Estimated by a model fitted to DFT

| Crystal | Functional | Remark | Work of separation [J/m²] |
|---|---|---|---|
| LaS(100) [Fm-3m] on ZrC(100) [Fm-3m] | surrogate r2SCAN+rVV10 | - | 1.21 |
| Ag(111) [Fm-3m] on YGa₂(10-11) [P6/mmm] | surrogate r2SCAN+rVV10 | - | 1.97 |
| P213 ZrOS(100) on I4/mmm SrO2(001) | surrogate r2SCAN+rVV10 | - | 1.27 |
| MoB₂(01-12) [R-3m] on Ta₂AlC(0001) [P6₃/mmc] | surrogate r2SCAN+rVV10 | - | 4.48 |
| Bi(01-12) [R-3m] on BaF₂(111) [Fm-3m] | surrogate r2SCAN+rVV10 | this method failed a lab check: work of separation | 0.2 |
| ZnSb(001) [Pbca] on CaMg₂As₂(0001) [P-3m1] | surrogate r2SCAN+rVV10 | - | 0.56 |
| Co₂MnGe(100) [Fm-3m] on BaHfN₂(001) [P4/nmm] | surrogate r2SCAN+rVV10 | this method failed a lab check: work of separation | 1.75 |
| YZn(111) [Pm-3m] on Ti₂O₃(0001) [R-3c] | surrogate r2SCAN+rVV10 | - | 2.99 |
| Pm-3m MgAu(100) on Pm-3n Nb3Ge(100) | surrogate r2SCAN+rVV10 | - | 3.04 |
| I4/mcm TiSb2(101) on Pm-3m NbIr3(100) | surrogate r2SCAN+rVV10 | - | 3.97 |
| TiRu(100) [Pm-3m] on CaMg₂Sb₂(0001) [P-3m1] | surrogate r2SCAN+rVV10 | this method failed a lab check: work of separation | 2.29 |
| TiSi(001) [Pnma] on CrSb(0001) [P6₃/mmc] | surrogate r2SCAN+rVV10 | - | 2.55 |